Estimates for ideal, clean interfaces

According to surrogate r2SCAN+rVV10, rutile IrO₂ (100) on top of cubic C (111) (remark: this method failed a lab check: work of separation) has an interfacial work of separation of 5 J/m².